## Pm-3m KZnF3(110)/Pm-3m BaSnO3(100) heterostructure
ML-r2SCAN+rVV10 with HSE06 band edges results
valence band lineup (film measured from the substrate): -1.61 eV

## GaAs (R-3), (11-20) facet
ML-r²SCAN results
VBM depth below vacuum: 5.14 eV

## Ag4WZr3 (I4/mcm), (112) facet
ML-r²SCAN results
work function Φ: 3.79 eV

## Mg5BeO6 (C2/m)
ML-r²SCAN results
shear modulus G: 133 GPa

## Ba6IrPdAg2 (P21/c)
ML-r²SCAN results
Drude plasma energy ħΩ_p: 1.74 eV

## SmMg2Pd9 (P21/c)
ML-r²SCAN results
Drude plasma energy ħΩ_p: 3.42 eV

## LiCoPO4 (Cc)
ML-r2SCAN+U results
shear modulus G: 32.1 GPa

## Ta12Ga3C4N2 (P6_3mc)
ML-r²SCAN results
α_V/3 at room temperature: 6.0 10⁻⁶/K